Task: estimate the ML-r2SCAN+rVV10 result for Hf6Zr2Te3S9 [R3m, rhombohedral].
Answer: cohesive energy 5.95 eV per atom

Q: What does ML-r²SCAN give for CaLi2SnSe4 [I-42m]?
A: The cohesive energy is 3.56 eV per atom.

Q: What does ML-r2SCAN+rVV10 give for Mg4Sb2O [I4/mmm]?
A: The cohesive energy is 3.38 eV per atom.

Q: What does ML-r²SCAN give for Sc4InSn4Pt3Au2 [Pnma, orthorhombic]?
A: The cohesive energy is 4.82 eV per atom.

Task: estimate the ML-r²SCAN result for LaRhAuGa2 [P4/nmm, tetragonal].
Answer: cohesive energy 4.50 eV per atom

Task: estimate the ML-r²SCAN result for Na2(Al2H7)(AlH4) [Pmn21].
Answer: cohesive energy 2.63 eV per atom

Task: estimate the ML-r2SCAN+rVV10 result for K6O2BrCl [I-42d].
Answer: cohesive energy 2.91 eV per atom

Task: estimate the ML-r2SCAN+rVV10 result for Rb4Na2TlInBr12 [P2, monoclinic].
Answer: cohesive energy 2.90 eV per atom

Q: What does ML-r²SCAN give for NbNi4Al [C2/m]?
A: The cohesive energy is 5.12 eV per atom.

Q: What does ML-r²SCAN give for MoOS [P213, cubic]?
A: The cohesive energy is 5.16 eV per atom.

Task: estimate the ML-r²SCAN result for NaAg3Ru2O6 [C2/m, monoclinic].
Answer: cohesive energy 4.18 eV per atom

Task: estimate the ML-r²SCAN result for Ca9Zr6InPO24 [R3m, rhombohedral].
Answer: cohesive energy 6.41 eV per atom

Q: What does ML-r²SCAN give for CsAlSbH [P63mc, hexagonal]?
A: The cohesive energy is 2.78 eV per atom.

Q: What does ML-r2SCAN+rVV10 give for Sr4SiAt4 [C2/m, monoclinic]?
A: The cohesive energy is 3.41 eV per atom.

Q: What does ML-r²SCAN give for Hf4Ti24Cr3Mo21 [Immm, orthorhombic]?
A: The cohesive energy is 5.24 eV per atom.

Task: estimate the ML-r²SCAN result for V2NiH6 [Cm, monoclinic].
Answer: cohesive energy 3.26 eV per atom

Q: What does ML-r²SCAN give for MnNb2TcSe2 [C2/m, monoclinic]?
A: The cohesive energy is 5.06 eV per atom.

Q: What does ML-r²SCAN give for Mg2Ir5BeGe2 [P4/mbm, tetragonal]?
A: The cohesive energy is 5.45 eV per atom.

Task: estimate the ML-r²SCAN result for Ba26CaSi3Au5 [I4mm, tetragonal].
Answer: cohesive energy 2.78 eV per atom

Task: estimate the ML-r²SCAN result for Mo4AlSn [P4/mcc, tetragonal].
Answer: cohesive energy 4.89 eV per atom

Task: estimate the ML-r2SCAN+rVV10 result for Al3In6Ga9Te6As22 [C2/c, monoclinic].
Answer: cohesive energy 3.33 eV per atom

Task: estimate the ML-r²SCAN result for RuAgGa4 [I4/mcm, tetragonal].
Answer: cohesive energy 3.51 eV per atom

Task: estimate the ML-r2SCAN+rVV10 result for CdPaCl6 [R-3, rhombohedral].
Answer: cohesive energy 3.86 eV per atom

Q: What does ML-r²SCAN give for Ti2Ni5Ir2 [P-1]?
A: The cohesive energy is 5.67 eV per atom.